| compound | space group | system | method | remark | result |
|---|---|---|---|---|---|
| InZrSbO6 | P-31c, trigonal | - | ML-r²SCAN | - | CBM effective mass 0.39 mₑ |
| MoNi4/AlGaAs2(110) contact | - | - | ML-r²SCAN | - | interfacial energy γ 0.85 J/m² |
| MgSe/Al0.5625Ga0.4375As0.0625P0.9375 on GaAs0.375P0.625(110) | - | - | ML-HSE06 + SOC | this method failed a lab check | valence-band edge of MgSe above that of Al0.5625Ga0.4375As0.0625P0.9375 -1.00 eV |
| Fe-B-Nb amorphous alloy (25 at.% B and 9 at.% Nb, balance Fe) | - | - | ML-r²SCAN | a learned potential made the glass | density 7.41 g cm⁻³ |
| LiS3 | Im-3m, cubic | - | ML-r2SCAN+rVV10 | - | K0 36.3 GPa |
| GaAs0.6875Sb0.3125/AlAs0.375P0.625 on InP(001) | - | - | ML-HSE06 + SOC | this method failed a lab check | valence-band edge of GaAs0.6875Sb0.3125 above that of AlAs0.375P0.625 0.88 eV |
| ordered Sn0.2Ge0.8Te | Cm, monoclinic | (22-1)-oriented surface | ML-r2SCAN+rVV10 | - | IP 4.64 eV |
| LiAgIrF6 | C2/c, monoclinic | - | ML-r²SCAN | - | E_f -1.94 eV/atom |